Predictions of a model fitted to DFT for real and hypothetical materials (not first-principles results)

Formula & Functional & Remark & Density [g/cm^3] \\
\hline
31.4Nb2O5·54ZrO2·14.6Ta2O5 glass & ML-r2SCAN+rVV10 & a learned potential made the glass & 5.47 \\
glassy Cu39Al33Y22B6 & ML-r2SCAN meta-GGA & a learned potential made the glass & 5.18 \\